Approximate values from a learned model for known or invented materials:

Al2BaSb2O7 (space group R32, no. 155), K_Ba center / ML-r2SCAN with HSE06 band edges (remark: further charges may be stable) / acceptor ionization energy (0/-) 1.0 eV
Pm-3m TlCl(110)/P3221 SiO2(10-10) heterojunction / ML-r2SCAN+rVV10 with HSE06 band edges / valence band step from SiO2 to TlCl 2.4 eV
bilayer TaTiTe4 / ML-r2SCAN+rVV10 (remark: this method failed a lab check) / reversible work of separation per unit interface area 0.36 J/m²
antimony thiophosphate (space group C2221, no. 20), (010) surface / an ML model of the study of adsorption in HSE06 (starting from r2SCAN's structures) / OH adsorption energy (HSE06) 1.3 eV
MgSc2TiPt2 (space group P4mm) / ML-r²SCAN / bulk elastic modulus 107 GPa
C12H19BiN2O4S (space group Pc, no. 7) / ML-r2SCAN+rVV10 / bulk elastic modulus 14 GPa
NaCa2Se (space group R-3m) / ML-r²SCAN / rigidity modulus 8 GPa
Mn4SbSe8 (space group R-3m, no. 166), (0001) surface / ML-r2SCAN+rVV10 / work function 4.6 eV